Sc2MnPt (Cmcm)
functional: ML-r²SCAN
T_vis of a 10 nm film: 35 %

Mg2Pt5 (P4/mmm, no. 123)
functional: ML-r²SCAN
T_vis of a 10 nm film: 20 %

Ru8MgHf3 (R3m, no. 160)
functional: ML-r²SCAN
T_vis of a 10 nm film: 12 %

Pr5GeSi2 (I4/mcm)
functional: ML-r²SCAN
T_vis of a 10 nm film: 29 %

In4PtRhLa2 (Amm2, no. 38)
functional: ML-r²SCAN
T_vis of a 10 nm film: 23 %

Rh2Zn4Ti3 (C2/m, no. 12)
functional: ML-r²SCAN
T_vis of a 10 nm film: 22 %

NbNi2Ga3 (P6/mmm)
functional: ML-r²SCAN
T_vis of a 10 nm film: 26 %

ReVB3 (Cmcm, no. 63)
functional: ML-r²SCAN
T_vis of a 10 nm film: 20 %

TbMo6Sb8 (R-3)
functional: ML-r²SCAN
T_vis of a 10 nm film: 21 %

Pd2S (Amm2, no. 38)
functional: ML-r²SCAN
T_vis of a 10 nm film: 30 %

Cu8Ga4In2Ta4Sr3 (P-3c1, no. 165)
functional: ML-r²SCAN
T_vis of a 10 nm film: 24 %

Pd5ZrTe2 (Immm, no. 71)
functional: ML-r²SCAN
T_vis of a 10 nm film: 25 %